Machine-learning estimates, not calculations

Si on Hf's site next to interstitial Be in monoclinic HfO2 [P21/c] was studied in surrogate DFT-HSE06 (remark: shallow levels aren't counted), where its (0/−) charge transition level above the VBM equals 5.12 eV.
The complex formed by a zirconium-for-gallium substitution and a magnesium-for-gallium substitution in gallium nitride GaN was studied in ML-DFT-HSE06, where its complex binding energy (energy cost of separating the pair) for neutral pair from neutral constituents equals 3.6 eV.
As migration by the interstitial mechanism in ZrSiO4 [I41/amd] (zircon-type, charge +1) was studied in surrogate DFT-HSE06, where its migration barrier equals 0.63 eV.
Ta on Hf's site next to Ta on Zr's site in HfZrO4 [Pc] (an ordered alloy) was studied in ML-DFT-HSE06 (remark: shallow levels aren't counted), where its (+/0) charge transition level above the VBM equals 4.57 eV.
Gallium-vacancy-assisted migration of gallium-site niobium in β-Ga2O3 (q=-1) was studied in ML-predicted DFT-r2SCAN, where its migration barrier equals 2.62 eV.
Ag migration by the interstitial mechanism in Al2O3 [C2/m] (θ-phase, charge +2) was studied in ML-predicted DFT-r2SCAN, where its migration barrier equals 0.55 eV.
Sn on Mg's site next to Sn on Mg's site in MgO [Fm-3m] was studied in surrogate DFT-HSE06 (remark: shallow levels aren't counted), where its (−/2−) charge transition level below the CBM equals 0.2 eV.
Nitrogen-vacancy-assisted migration of nitrogen-site copper in rocksalt ZrN was studied in surrogate DFT-r2SCAN, where its migration barrier equals 3.79 eV.
Ge migration by the interstitial mechanism in Sc2O3 [Ia-3] (bixbyite, charge +4) was studied in surrogate DFT-r2SCAN, where its migration barrier equals 2.01 eV.
Within estimated DFT-HSE06, the complex formed by chlorine in an interstitial position and an aluminum-for-titanium substitution in anatase TiO2 (remark: shallow levels aren't counted) is found to have a (+/0) charge transition level above the VBM of 0.79 eV.
Within estimated DFT-r2SCAN, interstitial germanium diffusion in fluorite-type CaF2 (q=0) is found to have a migration barrier of 0.76 eV.
The complex formed by an antimony-for-indium substitution and an iron-for-indium substitution in bixbyite In2O3 [Ia-3, no. 206] was studied in estimated DFT-HSE06 (remark: shallow levels aren't counted), where its (2+/+) charge transition level below the CBM equals 0.91 eV.
The complex formed by interstitial oxygen and a phosphorus-for-zirconium substitution in baddeleyite (ZrO2) was studied in surrogate DFT-HSE06, where its complex binding energy (energy cost of separating the pair) for P_Zr^+ + O_i^2- ⇌ (P_Zr-O_i)^- equals 1.22 eV.
Within estimated DFT-HSE06, the complex formed by lithium in an interstitial position and a beryllium-for-zinc substitution in indium gallium zinc oxide InGaZnO4 [P2/m, no. 10] (ordered mixed crystal) is found to have a complex binding energy (energy cost of separating the pair) for Be_Zn^0 + Li_i^+ ⇌ (Be_Zn-Li_i)^+ of 0.24 eV.
Ag on Si's site next to W on Si's site in diamond cubic Si [Fd-3m] was studied in surrogate DFT-HSE06, where its complex binding energy (energy cost of separating the pair) for Ag_Si^- + W_Si^0 ⇌ (Ag_Si-W_Si)^- equals 2.07 eV.
The complex formed by a hafnium-for-beryllium substitution and a boron-for-beryllium substitution in bromellite (BeO) was studied in ML-predicted DFT-HSE06, where its complex binding energy (energy cost of separating the pair) for Fermi level at the conduction band minimum equals 0.84 eV.
Within estimated DFT-HSE06, the complex formed by a platinum-for-silicon substitution and a boron-for-silicon substitution in 3C-SiC is found to have a complex binding energy (energy cost of separating the pair) for Fermi level at the conduction band minimum of -0.4 eV.
Within ML-predicted DFT-HSE06, the complex formed by hydrogen in an interstitial position and a lithium-for-silicon substitution in low quartz (SiO2) (remark: shallow levels aren't counted) is found to have a (+/0) charge transition level above the VBM of 1.25 eV.
The complex formed by a zirconium-for-germanium substitution and an indium-for-germanium substitution in tetragonal GeO2 was studied in ML-predicted DFT-HSE06 (remark: shallow levels aren't counted), where its (0/−) charge transition level above the VBM equals 0.38 eV.
Within ML-predicted DFT-HSE06, interstitial nickel diffusion in indium phosphide InP (q=0) is found to have a migration barrier of 0.72 eV.
The complex formed by a boron-for-molybdenum substitution and an aluminum-for-molybdenum substitution in 2H-MoS2 [P63/mmc, no. 194] was studied in surrogate DFT-HSE06 (remark: shallow levels aren't counted), where its (−/2−) charge transition level above the VBM equals 0.49 eV.
Within surrogate DFT-HSE06, the complex formed by a zinc-for-yttrium substitution and a tantalum-for-yttrium substitution in cubic Y2O3 is found to have a complex binding energy (energy cost of separating the pair) for Ta_Y^0 + Zn_Y^- ⇌ (Ta_Y-Zn_Y)^- of 0.78 eV.
Li on B's site next to Nb on B's site in h-BN [P63/mmc] was studied in estimated DFT-HSE06 (remark: shallow levels aren't counted), where its (+/0) charge transition level above the VBM equals 1.4 eV.
The complex formed by an oxygen substitutional and a fluorine substitutional in diamond (C) was studied in ML-predicted DFT-HSE06 (remark: shallow levels aren't counted), where its (−/2−) charge transition level above the VBM equals 5.02 eV.